Values estimated by a neural network for possibly hypothetical materials (not calculations).

ML-r2SCAN run on Zr6Ni17Ge4Si3 (space group Fmm2, No. 42) finished: bulk modulus B0 = 190 GPa
ML-r2SCAN run on Sc6W17Au7 (space group Fm-3m, No. 225) finished: bulk modulus B0 = 208 GPa
ML-r2SCAN run on LaRh3Pb2 (space group P6/mmm) finished: bulk modulus B0 = 125 GPa
ML-r2SCAN+rVV10 run on Ba2Sb2Se2S3 (space group P-3m1, No. 164) finished: bulk modulus B0 = 41.6 GPa
ML-r2SCAN run on ZrPdIn2 (space group P3m1, No. 156) finished: bulk modulus B0 = 103 GPa
ML-r2SCAN run on Y2Zr6N9 (space group P-31m) finished: bulk modulus B0 = 206 GPa
ML-r2SCAN run on Cs3(B12H12)At (space group R-3m, No. 166) finished: bulk modulus B0 = 14.0 GPa
ML-r2SCAN run on Ge13As9 (space group C2/m, No. 12) finished: bulk modulus B0 = 25.4 GPa
ML-r2SCAN+rVV10 run on CsK6Na2Sb3Br18 (space group Pm) finished: bulk modulus B0 = 14.7 GPa
ML-r2SCAN run on Te3FeGa3Ge2 (space group P-62m) finished: bulk modulus B0 = 43.0 GPa
ML-r2SCAN+rVV10 run on CuCr5S8 (space group C2/m, No. 12) finished: bulk modulus B0 = 82 GPa
ML-r2SCAN run on NbSbO4 (space group P-1, No. 2) finished: bulk modulus B0 = 66 GPa
ML-r2SCAN run on Sr2ScS3 (space group Immm, No. 71) finished: bulk modulus B0 = 65 GPa
ML-r2SCAN run on Ag24NbSb7S32 (space group Cm, No. 8) finished: bulk modulus B0 = 39.2 GPa
ML-r2SCAN run on SrMn2Co2GaIn2As (space group P4mm, No. 99) finished: bulk modulus B0 = 67 GPa
ML-LDA run on BaAuAl (space group P63/mmc) finished: bulk modulus B0 = 51.4 GPa